compound  symmetry  case  theory  result
Be2Si  Fm-3m  (111) surface  ML-RPBE  Ead of H using RPBE 0.36 eV
AlC3Hf4(0001)  #194  -  an ML model of the study of adsorption in HSE06 (starting from r²SCAN's structures)  E_ads(S) from HSE06 -3.83 eV
IrRhTi6(131)  #65  -  ML-RPBE  Ead of H using RPBE -1.03 eV
CFe3Zn(001)  #47  -  ML-BEEF-vdW, on RPBE's structures  adsorption energy ΔE_H calculated with the BEEF-vdW functional -0.36 eV
Co9MoV2(113)  #123  -  ML-r²SCAN  r2SCAN Ead(OH) -1.40 eV
NiTa2(01-11)  #164  -  ML-RPBE  RPBE adsorption energy of NH2 -1.15 eV
Ba3In2GaAg15  Pmm2  (001) surface  an ML model of the study of adsorption in HSE06 (starting from r²SCAN's structures)  E_ads(H) from HSE06 -0.18 eV
AlCo2Pt2Si6(201)  #35  -  ML-r²SCAN  S adsorption energy (r2SCAN) -1.47 eV
Ir2Pt12SbSn9Ti9(111)  #115  -  an ML model of the study of adsorption in HSE06+D4 (starting from r²SCAN's structures)  E_ads of CH3 (HSE06+D4) -0.13 eV
Al2Pd3Pt3(010)  #47  -  an ML model of the study of adsorption in HSE06 (starting from r²SCAN's structures)  E_ads(H) from HSE06 -0.63 eV
Au6Ge2MgSn(100)  #62  -  ML-RPBE  Ead of H using RPBE 0.22 eV
Ni24OsSi7(211)  #221  -  ML-RPBE  Ead of H using RPBE -0.75 eV
B5SiTa4(010)  #63  -  ML-RPBE  Ead of O using RPBE -0.31 eV
Ba3N2Se2(001)  #12  -  ML-RPBE  Ead of H using RPBE 0.09 eV
In2Sr2Zn23(010)  #29  -  ML-r²SCAN  r2SCAN Ead(CO) -0.69 eV
Bi2Mo2N6V5(01-11)  #156  -  an ML model of the study of adsorption in HSE06+D4 (starting from r²SCAN's structures)  HSE06+D4 adsorption energy of hydrogen -0.83 eV
Pd5Ta(001)  #10  -  ML-RPBE  RPBE adsorption energy of CO -1.09 eV
CuIrPd2(110)  #225  -  ML-RPBE  RPBE adsorption energy of OH 0.35 eV
Ca2Ge6Ni6Y(10-17)  #160  -  an ML model of the study of adsorption in HSE06+D4 (starting from r²SCAN+rVV10's structures)  HSE06+D4 adsorption energy of hydrogen -0.46 eV
Bi2Pd8Sb(310)  #12  -  an ML model of the study of adsorption in HSE06+D4 (starting from r²SCAN's structures)  HSE06+D4 adsorption energy of sulfur -1.19 eV
Cu4FeS4(001)  #121  -  an ML model of the study of adsorption in HSE06 (starting from r²SCAN's structures)  E_ads(C) from HSE06 4.19 eV
MoO3(001)  #62  -  an ML model of the study of adsorption in HSE06 (starting from r²SCAN's structures)  E_ads(H) from HSE06 -0.63 eV
AlMo2Nb3W2Y(100)  #38  -  ML-RPBE  Ead of O using RPBE -2.31 eV
Fe3MoV6W5(110)  #8  -  ML-RPBE  Ead of O using RPBE -2.03 eV